Crystal	Method	Remark	Formation energy [eV/atom]
amorphous Sb19In6Se75	ML-r²SCAN+rVV10	a learned potential made the glass	-0.12
amorphous Ni96Hf4 oxide	ML-r²SCAN+rVV10	a learned potential made the glass	-1.46